| compound | functional | remark | hole barrier [eV] |
|---|---|---|---|
| NiSb$_{2}$(101)/Bi$_{12}$GeO$_{20}$(110) contact | ML-r2SCAN+rVV10 with HSE06 band edges | this method failed a lab check | 2.2 |